crystal, symmetry, system, method, remark, result
lead tellurite, #14, (11-3) facet, ML-r²SCAN, -, valence band maximum below the vacuum level 5.6 eV
ordered Sn0.5Ge0.5Te, #14, -, ML-HSE06, -, estimated energy band gap 0.7 eV
YNbPt2Sn2, #31, for T = 300 K, ML-r²SCAN, -, lattice contribution to thermal conductivity in the isotopically pure limit 8 W/m·K
ScGa on Ga2AsP(110), -, -, ML-r2SCAN with HSE06 band edges, this method failed a lab check, electron injection barrier 0.9 eV
WRh3/Ge (111) metal-semiconductor junction, -, -, ML-r²SCAN, -, areal energy density of the interface 0.2 J m-2
P-3m1 La2O2S(0001) on Pmn21 Cu3PSe4(110), -, -, ML-r2SCAN+rVV10, this method failed a lab check, W_sep 0.5 J m-2
Sc5Zr2, C2/c, -, ML-r²SCAN, -, resistivity ρ at 300 K 163 μΩ cm
"junction between PbHfxSi1−xS3 (x = 0.5) and NaSbO3, strained to CaTiO3 (001)", -, -, an ML model of a dielectric-dependent hybrid+SOC, this method failed a lab check, valence-band edge of PbHf0.5Si0.5S3 above that of NaSbO3 1.5 eV
Cs2Ce2Te5, #64, -, ML-HSE06, -, estimated energy band gap 0.5 eV
Ti0.91Sn0.09O2 glass, -, -, ML-r2SCAN+rVV10, a learned potential made the glass, material density 4.2 g/cm³
BaS3Ge, P4mm, -, ML-r²SCAN, -, estimated energy band gap 1.4 eV
platinum, #225, copper dissolved at low concentration, ML-r²SCAN, -, solution energy referenced to the solute's elemental chemical potential -0.4 eV
La2Sb3, Fdd2, (100) surface, ML-r²SCAN, -, work function 3.7 eV
amorphous Zn52In40Se8 oxide, -, -, ML-r2SCAN+rVV10, a learned potential made the glass, E_form -1.7 eV per atom
YPS4 bilayer, -, -, ML-r2SCAN+rVV10, this method failed a lab check, work of separation W_sep 0.22 J m-2
SrMgCdP2, #14, (010) facet, an ML model of the study of adsorption in HSE06+D4 (starting from r2SCAN's structures), -, E_ads(H) from HSE06+D4 0.3 eV
Li2FeSiO4, P4/nmm, (001) surface, ML-r²SCAN, -, E_ads of H2O (r2SCAN) -0.8 eV
Ge0.09As0.29Te0.49Se0.13 glass, -, -, ML-r2SCAN+D3, a learned potential made the glass, E_form 0.1 eV per atom
InN (0001)A deposited on BaHCl (101), -, -, ML-r2SCAN+rVV10, this method failed a lab check, W_sep 1.3 J m-2
Al2Si2O7, #12, -, ML-r²SCAN, -, electronic part of the relative permittivity at the r²SCAN level 2.9
SnMo5O8, #14, (101) facet, ML-r²SCAN, -, valence band maximum below the vacuum level 4.5 eV
LaYSc2O6, #63, -, ML-HSE06, -, E_f -3.7 eV per atom
CaZnTi2O6, #11, -, ML-r2SCANh, without LO-TO splitting, highest optical phonon frequency at Γ 818 cm^-1
NaCdZnAlS4, #82, (120) facet, ML-r2SCAN+rVV10, -, surface energy γ 0.7 J m-2